# Estimates from a network trained on simulations

ML-r2SCAN meta-GGA run on Ba3MoO6 (R-3, no. 148) finished: mean linear thermal expansion at 300 K = 9.2 ppm/K
ML-r2SCAN meta-GGA run on YHfScTi (P4/mmm) finished: mean linear thermal expansion at 300 K = 9.2 ppm/K
ML-r2SCAN, quasi-harmonic to first order run on SrNi4Sb2 (I4/mcm, no. 140) finished: mean linear thermal expansion at 300 K by r2SCAN = 14.6 10⁻⁶/K
ML-r2SCAN meta-GGA run on PdAg (Cmcm, no. 63) finished: mean linear thermal expansion at 300 K = 15.1 ppm/K
ML-r2SCAN meta-GGA run on Ti5Mn4 (Pnma, no. 62) finished: mean linear thermal expansion at 300 K = 11.2 ppm/K
ML-r2SCAN, quasi-harmonic to first order run on Y2Ga2Ge3 (C2/m) finished: mean linear thermal expansion at 300 K by r2SCAN = 12.7 10⁻⁶/K
ML-r2SCAN, quasi-harmonic to first order run on NaLa2NbO6 (P2_1/c, no. 14) finished: mean linear thermal expansion at 300 K by r2SCAN = 11.3 10⁻⁶/K
ML-r2SCAN, quasi-harmonic to first order run on Rh2Au2Zn3 (R-3m, no. 166) finished: mean linear thermal expansion at 300 K by r2SCAN = 14.2 10⁻⁶/K
ML-r2SCAN, quasi-harmonic to first order run on TiFe4Cr (F-43m, no. 216) finished: mean linear thermal expansion at 300 K by r2SCAN = 11.2 10⁻⁶/K
ML-r2SCAN, quasi-harmonic to first order run on Zr3SiC2N2 (P63mc) finished: mean linear thermal expansion at 300 K by r2SCAN = 6.2 10⁻⁶/K
ML-r2SCAN meta-GGA run on ScCoIn5 (P4/mmm, no. 123) finished: mean linear thermal expansion at 300 K = 15.6 ppm/K
ML-r2SCAN, quasi-harmonic to first order run on Y2BiCl (P6_3/mmc, no. 194) finished: mean linear thermal expansion at 300 K by r2SCAN = 15.5 10⁻⁶/K
ML-r2SCAN meta-GGA run on Nb2V7Cr7 (I-42m) finished: mean linear thermal expansion at 300 K = 7.8 ppm/K
ML-r2SCAN, quasi-harmonic to first order run on GeC (F-43m, no. 216) finished: mean linear thermal expansion at 300 K by r2SCAN = 3.2 10⁻⁶/K
ML-r2SCAN meta-GGA run on Ti5Pt3 (P6_3/mcm, no. 193) finished: mean linear thermal expansion at 300 K = 9.0 ppm/K
ML-r2SCAN, quasi-harmonic to first order run on CsDyY2Pd2O9 (P21/c) finished: mean linear thermal expansion at 300 K by r2SCAN = 8.4 10⁻⁶/K
ML-r2SCAN, quasi-harmonic to first order run on Al4Zn (I4/m) finished: mean linear thermal expansion at 300 K by r2SCAN = 19.6 10⁻⁶/K
ML-r2SCAN, quasi-harmonic to first order run on face-centered cubic Sm finished: mean linear thermal expansion at 300 K by r2SCAN = 8.9 10⁻⁶/K
ML-r2SCAN, quasi-harmonic to first order run on HfTi3Re6Sn2 (C2) finished: mean linear thermal expansion at 300 K by r2SCAN = 6.1 10⁻⁶/K
ML-r2SCAN meta-GGA run on Hf3Zr3Sn2C2 (Pm, no. 6) finished: mean linear thermal expansion at 300 K = 7.0 ppm/K
ML-r2SCAN, quasi-harmonic to first order run on Cu11Sb3 (Amm2, no. 38) finished: mean linear thermal expansion at 300 K by r2SCAN = 21.0 10⁻⁶/K
ML-r2SCAN, quasi-harmonic to first order run on Ni2Pt (I4/mmm) finished: mean linear thermal expansion at 300 K by r2SCAN = 11.5 10⁻⁶/K
ML-r2SCAN, quasi-harmonic to first order run on V2Co5GaB2 (P4/mbm, no. 127) finished: mean linear thermal expansion at 300 K by r2SCAN = 8.6 10⁻⁶/K
ML-r2SCAN+rVV10, quasi-harmonic to first order run on Cu2MnSiS4 (I-42m, no. 121) finished: mean linear thermal expansion at 300 K by r2SCAN = 7.8 10⁻⁶/K
ML-r2SCAN, quasi-harmonic to first order run on KYCdPtAu2 (P1, no. 1) finished: mean linear thermal expansion at 300 K by r2SCAN = 17.7 10⁻⁶/K
ML-r2SCAN, quasi-harmonic to first order run on Co3PtSi8 (Pm-3m) finished: mean linear thermal expansion at 300 K by r2SCAN = 8.3 10⁻⁶/K
ML-r2SCAN meta-GGA run on Ta16Ru7 (I4/mmm, no. 139) finished: mean linear thermal expansion at 300 K = 5.8 ppm/K
ML-r2SCAN+rVV10, quasi-harmonic to first order run on La3GaSi (P2_1/m, no. 11) finished: mean linear thermal expansion at 300 K by r2SCAN = 10.7 10⁻⁶/K
ML-r2SCAN, quasi-harmonic to first order run on Zn3InN3 (Cmc21) finished: mean linear thermal expansion at 300 K by r2SCAN = 8.7 10⁻⁶/K
ML-r2SCAN, quasi-harmonic to first order run on Ca2AgOsO6 (R3) finished: mean linear thermal expansion at 300 K by r2SCAN = 10.5 10⁻⁶/K
ML-r2SCAN, quasi-harmonic to first order run on ZnBi2Se4 (Fd-3m, no. 227) finished: mean linear thermal expansion at 300 K by r2SCAN = 11.8 10⁻⁶/K
ML-r2SCAN+rVV10, quasi-harmonic to first order run on SrGeTe2 (R-3m, no. 166) finished: mean linear thermal expansion at 300 K by r2SCAN = 23.5 10⁻⁶/K